formula & space group & method & CBM effective mass [mₑ] \\
\hline
RbGdS$_{2}$O$_{8}$ & P2/c, monoclinic & ML-r²SCAN & 46 \\
Cu$_{3}$La$_{7}$Ba$_{15}$Te$_{7}$O$_{46}$ & P1, triclinic & ML-r²SCAN+U & 1.83 \\
AgICl2 & R-3 & ML-r²SCAN+rVV10 & 0.94 \\
Ni$_{3}$Cd$_{5}$Zn$_{2}$Tl$_{10}$F$_{30}$ & Amm2, orthorhombic & ML-r²SCAN+U & 0.85 \\
copper magnesium fluoride CuMgF$_{4}$ & Cmmm, orthorhombic & ML-r²SCAN+U & 8.5 \\
KGeTaO$_{5}$ & P-1, triclinic & ML-r²SCAN & 0.99 \\
ordered Cs$_{1.5}$Li$_{0.5}$MnSe$_{3}$ & P2$_{1}$, monoclinic & ML-r²SCAN+rVV10 & 2.56 \\
La3PO3 & R-3 & ML-r²SCAN & 0.85 \\
Ga$_{2}$Ba$_{2}$GeP$_{2}$N$_{8}$ & Pmn2$_{1}$, orthorhombic & ML-r²SCAN+rVV10 & 0.51 \\
GaCaCsH$_{3}$Br$_{9}$ & C2/c, monoclinic & ML-r²SCAN+rVV10 & 0.69 \\
Ti2Al5FePb3O19 & Immm & ML-r²SCAN & 0.71 \\
potassium manganese tantalum oxide KMnTaO$_{6}$ & Imma, orthorhombic & ML-r²SCAN & 1.53 \\
TaCl$_{2}$F$_{2}$ & Immm, orthorhombic & ML-r²SCAN & 3.9 \\
strontium zirconium nitride SrZrN$_{2}$ & P4/nmm, tetragonal & ML-r²SCAN & 0.38 \\
rubidium sodium manganese bromide Rb$_{3}$Na$_{3}$MnBr$_{8}$ & P4$_{3}$22, tetragonal & ML-r²SCAN+U+rVV10 & 0.41 \\
potassium silver thorium sulfide K$_{2}$Ag$_{2}$ThS$_{4}$ & C2/m, monoclinic & ML-r²SCAN+rVV10 & 0.72 \\
InSiAsO$_{6}$ & P321, trigonal & ML-r²SCAN+rVV10 & 0.34 \\
Y$_{2}$OS$_{2}$ & Immm, orthorhombic & ML-r²SCAN+rVV10 & 0.58 \\
Cd$_{3}$Mg$_{2}$Y$_{3}$La$_{2}$As$_{5}$Se$_{5}$ & P-1, triclinic & ML-r²SCAN+rVV10 & 0.52 \\
MnH2 & Pa-3 & ML-r²SCAN+U & 1.14 \\
ordered Mn$_{2}$Te$_{1.5}$Se$_{3.5}$As$_{2}$ & R-3, rhombohedral & ML-r²SCAN & 0.82 \\
sodium barium zinc oxide Na$_{2}$BaZn$_{2}$O$_{4}$ & C2/m, monoclinic & ML-r²SCAN & 0.38 \\
yttrium lanthanum sulfide Y$_{3}$LaS$_{6}$ & P2$_{1}$/m, monoclinic & ML-r²SCAN & 0.73 \\
In$_{3}$Zn$_{7}$Mg$_{2}$Li$_{3}$Se$_{2}$S$_{13}$ & P1, triclinic & ML-r²SCAN+rVV10 & 0.257 \\
ordered Cd$_{2}$P$_{3}$Br$_{0.5}$Cl$_{0.5}$ & C2/m, monoclinic & ML-r²SCAN & 0.34 \\
PbAl2Ge2O8 & P21/c & ML-r²SCAN+rVV10 & 0.89 \\
SrCuSb$_{2}$WO$_{8}$ & Cm, monoclinic & ML-r²SCAN & 5.2 \\
strontium zinc cadmium sulfide Sr$_{3}$ZnCd$_{4}$S$_{8}$ & Fddd, orthorhombic & ML-r²SCAN & 0.266 \\
H$_{23}$C$_{16}$N$_{9}$O$_{7}$ & R3, rhombohedral & ML-r²SCAN+rVV10 & 10.6 \\
CoCu$_{13}$Si$_{9}$Bi$_{2}$O$_{30}$ & P4mm, tetragonal & ML-r²SCAN+U & 6.1 \\
Cu$_{2}$Ba$_{3}$Cs$_{2}$Sb$_{2}$S$_{10}$ & C2/m, monoclinic & ML-r²SCAN+rVV10 & 1.33 \\
Ni$_{2}$Co$_{3}$Al$_{3}$La$_{4}$O$_{20}$ & P-1, triclinic & ML-r²SCAN+U & 4.0 \\